* Zn0.6875Cd0.3125Se/Hg0.3125Zn0.5625Mg0.125S0.3125Se0.6875 heterojunction, (001) orientation, at the in-plane lattice constant of Zn0.75Cd0.25Se: ML-HSE06 + SOC predicted band gap Eg of Hg0.3125Zn0.5625Mg0.125S0.3125Se0.6875 1.57 eV
* In0.8125Ga0.1875As0.5625P0.4375/In0.9375Ga0.0625As0.25P0.75 heterojunction, (110) orientation, at the in-plane lattice constant of Cd0.0625Mg0.9375Se: ML-HSE06 + SOC predicted band gap Eg of In0.9375Ga0.0625As0.25P0.75 1.03 eV
* Zn0.1875Cd0.8125Se/CdS0.875Te0.125 heterojunction, (110) orientation, at the in-plane lattice constant of GaAs: ML-HSE06 + SOC predicted band gap Eg of CdS0.875Te0.125 1.58 eV
* In0.5Ga0.5As/AlP heterojunction, (001) orientation, at the in-plane lattice constant of InP: ML-HSE06 + SOC predicted band gap Eg of AlP 1.45 eV